{"compound": "GaGeAs", "space_group": "No. 44", "method": "ML-r²SCAN+rVV10", "estimated band gap [eV]": 0.64}
{"compound": "Sb(0001)/1L-BiOI junction", "method": "ML-r²SCAN+rVV10 with HSE06 band edges", "remark": "this method failed a lab check", "electron barrier [eV]": -0.25}
{"compound": "NaTa₃O₈", "space_group": "No. 15", "method": "ML-HSE06", "electronic permittivity": 4.27}
{"compound": "β-Al₁.₂₅In₀.₂₅Ga₀.₅O₃/β-AlGa₀.₇₅In₀.₂₅O₃ heterostructure, pseudomorphic on β-Al₁.₅In₀.₅O₃(010)", "method": "an ML model of a dielectric-dependent hybrid with spin–orbit coupling", "remark": "this method failed a lab check", "electron barrier from the first layer into the second [eV]": -0.12}